Machine-learning estimates (not calculations).

half-Heusler NdPdBi (110)/hexagonal WSe$_{2}$ (0001) | ML-r2SCAN+rVV10 with HSE06 band edges (remark: 4f levels left out) | valence-band offset (NdPdBi minus WSe$_{2}$) 1.21 eV
P-3m1 Pr2O2S(01-11) on Fdd2 TiP2S6(100) | ML-r2SCAN+rVV10 with HSE06 band edges (remark: 4f levels left out) | valence-band offset (Pr$_{2}$O$_{2}$S minus TiP$_{2}$S$_{6}$) 0.54 eV
Amm2 KNbO3(010) on I41/amd YVO4(100) | ML-r2SCAN+rVV10 with HSE06 band edges | valence-band offset (KNbO$_{3}$ minus YVO$_{4}$) 0.46 eV
tetragonal AgInS$_{2}$ (101)/B1 MgO (100) | ML-r2SCAN+rVV10 with HSE06 band edges | valence-band offset (AgInS$_{2}$ minus MgO) 1.36 eV
orthorhombic Bi$_{2}$SiO$_{5}$ (100)/tetragonal InGaSb$_{2}$ (100) [zincblende (110)] | ML-r2SCAN+rVV10 with HSE06 band edges | valence-band offset (Bi$_{2}$SiO$_{5}$ minus InGaSb$_{2}$) -3.02 eV
hexagonal MoS$_{2}$ (0001)/tetragonal Cs$_{2}$HgO$_{2}$ (110) | ML-r2SCAN+rVV10 with HSE06 band edges | valence-band offset (MoS$_{2}$ minus Cs$_{2}$HgO$_{2}$) -0.25 eV
rhombohedral KLaO$_{2}$ (10-14)/tetragonal BaTiO$_{3}$ (100) | ML-r2SCAN+rVV10 with HSE06 band edges | valence-band offset (KLaO$_{2}$ minus BaTiO$_{3}$) -0.32 eV
tetragonal BaSrTi$_{2}$O$_{6}$ (110) [perovskite (100)]/tetragonal CaO$_{2}$ (001) | ML-r2SCAN+rVV10 with HSE06 band edges | valence-band offset (BaSrTi$_{2}$O$_{6}$ minus CaO$_{2}$) -0.14 eV
rhombohedral NaTmS$_{2}$ (10-14)/trigonal Te (10-10) | ML-r2SCAN+rVV10 with HSE06 band edges (remark: 4f levels left out) | valence-band offset (NaTmS$_{2}$ minus Te) -1.24 eV
antifluorite Be$_{2}$C (111)/Ge$_{2}$Sb$_{2}$Se$_{5}$ (0001) [P-3m1] | ML-r2SCAN+rVV10 with HSE06 band edges | valence-band offset (Be$_{2}$C minus Ge$_{2}$Sb$_{2}$Se$_{5}$) 0.38 eV
cubic ZnTe (110)/orthorhombic MoO$_{3}$ (100) | ML-r2SCAN+rVV10 with HSE06 band edges | valence-band offset (ZnTe minus MoO$_{3}$) 2.99 eV
SiO$_{2}$ (101) [P4$_{1}$2$_{1}$2]/monoclinic TaON (100) | ML-r2SCAN+rVV10 with HSE06 band edges | valence-band offset (SiO$_{2}$ minus TaON) -1.63 eV